Estimates for ideal, clean interfaces

| compound | theory | remark | work of separation (WoS) [J m⁻²] |
|---|---|---|---|
| BaF2(111)/ZnTiO3(0001) junction | ML-estimated r2SCAN+rVV10 | - | 0.69 |
| Im-3m Ta(111) on Cmcm Nb2B3(111) | ML-estimated r2SCAN+rVV10 | - | 4.72 |
| WC(10-10)/FeNi3(100) junction | ML-estimated r2SCAN+rVV10 | - | 5.23 |
| Cmc21 Bi2SiO5(100) on Cm ScAl3N4(010) [wurtzite (11-20)] | ML-estimated r2SCAN+rVV10 | - | 3.05 |
| In(101)/SrHg(111) junction | ML-estimated r2SCAN+rVV10 | - | 1.33 |
| Be(0001)/AlGaAs2(100) [zincblende (110)] junction | ML-estimated r2SCAN+rVV10 | this method failed a lab check: work of separation | 1.44 |
| R-3 Mo3Te4(10-11) on I-42m Cu2HgSiTe4(110) | ML-estimated r2SCAN+rVV10 | this method failed a lab check: work of separation | 0.66 |
| IrO2(101)/CaAl4O7(100) junction | ML-estimated r2SCAN+rVV10 | this method failed a lab check: work of separation | 1.49 |